Machine-learning estimates for materials that may not exist.

monoclinic MoO₂ (010) deposited on CsCl-type ScPd (100)
functional: ML-r2SCAN+rVV10
remark: this method failed a lab check
work of separation: 3.49 J/m²

melt-quenched amorphous SiTaScOxNy (Si:Ta:Sc = 49:33:18, O:N = 64:36)
functional: ML-r2SCAN
remark: a learned potential made the glass
formation energy: -2.30 eV/atom

cubic SiCuF₇ in P2₁3
functional: ML-r2SCAN+rVV10
energy of formation: -2.56 eV per atom

monoclinic Cs₃Na₂₁BiSb₇O₂₄ in C2
functional: ML-r2SCAN
hole mass: 10.0 m_e

monoclinic AgGeNbO₅ in C2/c, at a temperature of 300 K
functional: ML-r2SCAN+U
isotopically pure lattice thermal conductivity: 1.84 W/(m K)

melt-quenched amorphous Si₀.₅₉W₀.₃₂La₀.₀₉O₂.₂₇₅
functional: ML-r2SCAN+rVV10
remark: a learned potential made the glass
density: 3.87 g/cm³

monoclinic Ta₄Nb₅Pt₂ in C2/m, tantalum diffusion via vacancies, path: the easiest
functional: ML-r2SCAN on a learned potential's paths
migration barrier: 1.29 eV

monoclinic CsNaCdO₂ in C2/m
functional: ML-HSE06
predicted band gap: 2.52 eV

Zr10Hg3Sb3 in P-62m
functional: ML-HSE06
predicted band gap: 0.00 eV

melt-quenched amorphous Hf₀.₄₁Mg₀.₃₃Si₀.₂₆O₁.₆₇
functional: ML-r2SCAN
remark: a learned potential made the glass
static dielectric constant: 11.9

trirutile-type Bi₂MgO₆ (110) deposited on pyroxene-type BiGaO₃ (001)
functional: ML-r2SCAN+rVV10
remark: this method failed a lab check
work of separation: 1.58 J/m²

Lu5Fe5Te2Se6 in P21
functional: ML-r2SCAN
plasma frequency: 0.79 eV

Na₀.₅Ag₀.₅NbO₃/PbZrO₃ interface (substrate: NdGaO₃(001))
functional: an ML model of a dielectric-dependent hybrid + spin-orbit coupling
remark: this method failed a lab check
hole barrier from the first layer into the second: -0.16 eV

melt-quenched amorphous HfAlOxNy (Hf:Al = 53:47, O:N = 53:47)
functional: ML-r2SCAN+rVV10
remark: a learned potential made the glass
formation energy: -2.53 eV/atom

cubic TbHg (100) contact to tetragonal TmOI (001)
functional: ML-r2SCAN+rVV10 with HSE06 band edges
remark: this method failed a lab check; 4f levels left out
electron barrier: 0.42 eV

C16H20P2OTe in P-1
functional: ML-r2SCAN+rVV10
hole mass: 8.3 m_e